# A fitted model's guesses for real and hypothetical materials (not simulated directly)

Calculations on amorphous Ag50La40Zn10 oxide with ML-r2SCAN meta-GGA (remark: a learned potential made the glass) yield a static dielectric constant of 20.1.

Calculations on Br6Cl4Sr5 (C2) with ML-r2SCAN meta-GGA yield an estimated band gap of 5.41 eV.

With ML-HSE06 with spin–orbit coupling, we obtain for In0.875Ga0.125As/GaAs0.3125Sb0.6875 on AlP0.4375Sb0.5625(001) (remark: this method failed a lab check) an electron barrier from the first layer into the second of 0.73 eV.

Calculations on K3CaNp2O9 (P3m1) with ML-r2SCAN+U yield an estimated band gap of 1.45 eV.

Calculations on Bi2CaPbTe5 (P3m1) with ML-r2SCAN meta-GGA yield a shear modulus of 14.9 GPa.

Calculations on a-Ga12Nb19Si69 with ML-r2SCAN with HSE06's shift (remark: a learned potential made the glass; this method failed a lab check) yield an estimated Tauc gap of 1.92 eV.

Calculations on Pr7Sc12Ga8Fe6Ni28 (C2/m) with ML-r2SCAN meta-GGA yield a bulk modulus of 115 GPa.

With ML-r2SCAN meta-GGA, we obtain for Cd2H4MnO4S (Pccn) a hole mass of 4.8 m_e.

With ML-r2SCAN with hybrid band edges, we obtain for the a-Tm0.7Hf0.3O1.65/4H-SiC heterojunction (remark: a learned potential made the glass; this method failed a lab check; 4f levels left out) an electron barrier of 0.31 eV.

With ML-HSE06 hybrid DFT, we obtain for a gallium-for-copper substitution in CdCu2S2Se2Sn (Fmm2) (remark: further charges may be stable) a transition level above valence band (+1/0) of 0.80 eV.

Calculations on Rb2CuVO4 (C2/m) with ML-HSE06 hybrid DFT yield an electronic permittivity of 2.97.

With ML-r2SCAN meta-GGA, we obtain for Ir3Si on amorphous ZrO2 with 4.5 O/nm² between them (remark: a learned potential made the glass) a unrelaxed work of separation of 2.77 J/m².

With ML-r2SCAN meta-GGA, we obtain for MgZn5Fe (P4/mmm) a shear modulus of 33.2 GPa.

With ML-r2SCAN meta-GGA, we obtain for As19Al10Sb8Ca63 amorphous alloy (remark: a learned potential made the glass) a static dielectric constant of 15.2.

Calculations on amorphous La50As45Ti5 oxide with an ML model of a learned potential yield a density of 5.11 g/cm³.

Calculations on the Br2O6Zn(201) surface (Pa-3) with ML-r2SCAN meta-GGA yield a surface energy of 0.36 J/m².